Estimates for ideal, clean interfaces

ML-r2SCAN+rVV10 gives the anti-ThCr2Si2-type Gd2BiO2 (001)/tetragonal Cr5B3 (001) interface a work of separation (WoS) of 3.8 J/m2.
ML-r2SCAN+rVV10 predicts that the tetragonal Ni3P (110)/CsCl-type TbMg (110) interface has a work of separation (WoS) of 3 J/m2.
ML-r2SCAN+rVV10 predicts that the cubic Laves phase YRh2 (100)/tetragonal Si3Ge (110) [diamond structure (100)] interface (remark: this method failed a lab check: work of separation) has a work of separation (WoS) of 4.4 J/m2.
ML-r2SCAN+rVV10 gives the cubic AuZn (100)/CsCl-type VTc (111) interface a work of separation (WoS) of 3.9 J/m2.
ML-r2SCAN+rVV10 predicts that the B32 LiGa (110)/tetragonal Sn (110) interface has a work of separation (WoS) of 1.2 J/m2.
ML-r2SCAN+rVV10 gives the cubic LuPd (100)/cubic BaTe (100) interface (remark: this method failed a lab check: work of separation) a work of separation (WoS) of 1.1 J/m2.
ML-r2SCAN+rVV10 gives the hexagonal NbAu2 (10-11)/orthorhombic HfSi2 (021) interface a work of separation (WoS) of 2.9 J/m2.
ML-r2SCAN+rVV10 predicts that the hexagonal Be (0001)/face-centered cubic Pt (100) interface has a work of separation (WoS) of 5.3 J/m2.
ML-r2SCAN+rVV10 predicts that the cubic LaNi2 (100)/cubic Yb (100) interface has a work of separation (WoS) of 2.2 J/m2.
ML-r2SCAN+rVV10 predicts that Pm-3m Ti3AlN(110) on P4/nmm PbBrF(001) (remark: this method failed a lab check: work of separation) has a work of separation (WoS) of 1.4 J/m2.
ML-r2SCAN+rVV10 predicts that the fcc Cu (100)/cubic Laves phase LuIr2 (110) interface has a work of separation (WoS) of 4 J/m2.
ML-r2SCAN+rVV10 gives the hexagonal Si3N4 (10-10)/orthorhombic BaSiN2 (010) interface a work of separation (WoS) of 2.3 J/m2.